The following values are all machine-learning estimates of the named functional's results, rather than calculations or measurements. Some random noise has been added.

The short answer is that the estimated HSE06 neutral-pair binding energy for the nearest-neighbour pair of Br on the Si sublattice and a single Li atom replacing Ge in SiGe (F-43m) is 3.34 eV.
Estimated r2SCAN | In(101) on ZrSi2(001) (C49 structure) with a sheet density of 7.3e14 C atoms per cm² between them (remark: not checked against measurements) | interfacial work of separation | 0.9 J/m2
In estimated HSE06, the defect-defect binding energy associated with a single As atom replacing C adjacent to the Mo interstitial in 3C-SiC (remark: all defects neutral) is about 0.5 eV.
For a substitutional C atom at the Si(110) face beneath a layer of CoSi2 (fluorite type) (remark: an idealized interface), we find the estimated r2SCAN segregation energy (dopant energy at the best interface site minus that inside the semiconductor) to be -0.05 eV.
